Surrogate-model predictions for real and hypothetical materials:

triclinic NdLuSc2Ag2O7 (P-1, #2)
functional: ML-r²SCAN
electron effective mass: 0.8 electron masses

Ba0.5Sr0.5Sn0.25Ge0.75O3/K0.5Na0.5TaO3 on BiGaO3(001)
functional: an ML model of a dielectric-dependent hybrid + spin-orbit coupling
remark: this method failed a lab check
electron barrier from the first layer into the second: 1.5 eV

Ta4Re3 (I4/mmm)
functional: ML-GGA-PBEsol
estimated band gap: 0.0 eV

tetragonal BaSi4As3 (P4/mmm, #123)
functional: ML-r²SCAN
bulk modulus: 60 GPa

cubic Ca12IrPb4 (Im-3m, #229)
functional: ML-r²SCAN
shear modulus: 22 GPa

orthorhombic CTe (101) surface (Pnma, #62), from the bulk band edges
functional: ML-r2SCAN+rVV10
ionization energy: 5.2 eV

LaRu2/α-Ga2O3(0001)
functional: ML-r2SCAN with HSE06 band edges
remark: this method failed a lab check
electron barrier: 0.2 eV

Ti3AlC2/α-Ga2O3(0001)
functional: ML-r²SCAN
interface energy: -4.4 J/m²

tetragonal Sr3Al2VBi9 (I41/amd, #141)
functional: ML-r²SCAN
plasma frequency: 3.5 eV

monoclinic ZnAu2F8 (P21/c, #14), antisite gold on the zinc sublattice
functional: ML-r2SCAN with HSE06 band edges
remark: further charges may be stable
transition level above valence band (+1/0): 1.2 eV

CaPbSnSe3 (P3m1)
functional: ML-r2SCAN+rVV10
electron effective mass: 0.24 electron masses

Sb2Te3 monolayer on a ZrSiTe electrode
functional: ML-r2SCAN+rVV10 with HSE06 band edges
remark: this method failed a lab check
electron barrier: 0.4 eV